Machine-learning estimates for possibly hypothetical materials (not calculations).

ML-r2SCAN+rVV10 with HSE06 band edges predicts that cubic K2SiF6(111)/hexagonal GaS(0001) has a valence-band edge of K2SiF6 above that of GaS of -3.74 eV.

ML-r2SCAN+rVV10 with HSE06 band edges gives cubic SrF2(110)/monoclinic As2Se3(010) a valence-band edge of SrF2 above that of As2Se3 of -3.38 eV.

ML-r2SCAN+rVV10 with HSE06 band edges gives orthorhombic PdSe2(001)/rhombohedral SrCN2(01-12) a valence-band edge of PdSe2 above that of SrCN2 of 0.45 eV.

ML-r2SCAN+rVV10 with HSE06 band edges predicts that hexagonal Si3N4(10-10)/fluorite CaF2(110) has a valence-band edge of Si3N4 above that of CaF2 of 4.12 eV.